Values estimated by a neural network for materials that may not exist.

Q: What does ML-GW (G₀W₀@HSE06) give for GeWO$_4$ (space group Cm)?
A: The estimated VBM–CBM gap is 2.58 eV.

Task: estimate the ML-DFT-HSE06 result for CdBaSbF (space group P4/nmm).
Answer: estimated VBM–CBM gap 0.87 eV

Q: What does ML-DFT-HSE06 give for Be3MnTe5 (space group C2/m)?
A: The estimated VBM–CBM gap is 0.00 eV.

Q: What does ML-GW (G₀W₀@r2SCAN) give for Na5BSi2O8 (space group P21)?
A: The estimated VBM–CBM gap is 7.63 eV.

Q: What does ML-DFT-HSE06 give for Rb$_5$As$_5$Se$_{12}$ (space group P$\bar{4}$)?
A: The estimated VBM–CBM gap is 2.01 eV.

Q: What does ML-DD-RSH-CAM with spin-orbit coupling give for C$_{12}$H$_4$B$_2$Br$_2$Cl$_4$ (space group C2/c)?
A: The estimated VBM–CBM gap is 4.82 eV.

Q: What does ML-DFT-HSE06 give for ZnSr$_2$Sb$_2$ (space group P6$_3$/mcm)?
A: The estimated VBM–CBM gap is 0.52 eV.

Q: What does ML-DFT-HSE06 give for LaHICl (space group R3m)?
A: The estimated VBM–CBM gap is 4.49 eV.

Q: What does ML-DFT-HSE06 give for Zn3MnVN4 (space group P-43m)?
A: The estimated VBM–CBM gap is 0.04 eV.

Q: What does ML-DFT-HSE06 give for Ag$_4$Y$_4$K$_2$Te$_9$ (space group C2/m)?
A: The estimated VBM–CBM gap is 1.38 eV.

Q: What does ML-DFT-HSE06 give for Ca$_2$VSi$_4$Rh$_7$ (space group P$\bar{6}$2m)?
A: The estimated VBM–CBM gap is 0.00 eV.

Task: estimate the ML-DFT-HSE06 result for Th$_2$CeSr$_3$N$_6$ (space group C2/m).
Answer: estimated VBM–CBM gap 1.96 eV

Q: What does ML-DFT-HSE06 give for Ti$_2$La$_6$As$_3$S (space group C2/m)?
A: The estimated VBM–CBM gap is 0.00 eV.

Task: estimate the ML-DFT-HSE06 result for C$_{14}$H$_{15}$NO (space group P$\bar{1}$).
Answer: estimated VBM–CBM gap 4.02 eV

Q: What does ML-DFT-HSE06 give for BiSnKSe$_3$ (space group P2$_1$/m)?
A: The estimated VBM–CBM gap is 1.41 eV.

Task: estimate the ML-DFT-HSE06 result for Na3Cd28VS32 (space group P-43m).
Answer: estimated VBM–CBM gap 1.68 eV

Q: What does ML-DFT-HSE06 give for Pb3BiNiNb3S13 (space group P31)?
A: The estimated VBM–CBM gap is 1.23 eV.

Task: estimate the ML-DFT-HSE06 result for Al2SO4·8H2O (space group P-1).
Answer: estimated VBM–CBM gap 6.73 eV

Q: What does ML-DFT-HSE06 give for C$_{26}$H$_{20}$N$_2$O$_4$Se$_4$ (space group P$\bar{1}$)?
A: The estimated VBM–CBM gap is 1.84 eV.

Q: What does ML-DFT-HSE06 give for Sc$_6$BaSe$_{12}$ (space group C2/m)?
A: The estimated VBM–CBM gap is 1.21 eV.

Q: What does ML-DFT-HSE06 give for FeCr$_{24}$TlP$_3$O$_{43}$ (space group C2/m)?
A: The estimated VBM–CBM gap is 1.48 eV.

Task: estimate the ML-DFT-HSE06 result for RhScAuSb (space group F$\bar{4}$3m).
Answer: estimated VBM–CBM gap 0.00 eV

Task: estimate the ML-DFT-HSE06 result for C4H14Au2N2O10As2U2 (space group P-1).
Answer: estimated VBM–CBM gap 3.68 eV

Q: What does ML-GW (G₀W₀@r2SCAN) give for SnPb$_3$O$_5$ (space group P2$_1$)?
A: The estimated VBM–CBM gap is 3.57 eV.